Estimated by a model fitted to DFT

ML-predicted r2SCAN+rVV10 predicts that RbHoS2(0001) with an Ag3PSe4(010) overlayer has a W_sep of 0.31 J/m2.

ML-predicted r2SCAN+rVV10 gives NaRhO2(10-14) with a TbTe(100) overlayer (remark: this method failed a lab check: work of separation) a W_sep of 1.57 J/m2.

ML-predicted r2SCAN+rVV10 predicts that Zr(0001)/TaN-terminated ε-Fe2N-type Ta2N(11−21) (remark: this method has passed no lab check, and failed one on pairs that react) has a W_sep of 4.4 J/m2.

ML-predicted r2SCAN+rVV10 gives Ba2PbO4(001) with a MoB(001) overlayer (remark: this method failed a lab check: work of separation) a W_sep of 2.01 J/m2.

ML-predicted r2SCAN+rVV10 predicts that Pt(001)/monoclinic tungsten trioxide-type WO3(−101) (remark: this method failed a lab check: a work of adhesion's change between two substrates) has a W_sep of 0.63 J/m2.

ML-predicted r2SCAN+rVV10 gives LiTl(110) with a Co2FeSi(111) overlayer a W_sep of 2.43 J/m2.

ML-predicted r2SCAN+rVV10 gives Pm-3m TaIr3(111) on Pnma SrCaGe(001) (remark: this method failed a lab check: work of separation) a W_sep of 2.39 J/m2.

ML-predicted r2SCAN+rVV10 gives Ccce AuSn4(110) on R-3m NaHoS2(0001) (remark: this method failed a lab check: work of separation) a W_sep of 0.63 J/m2.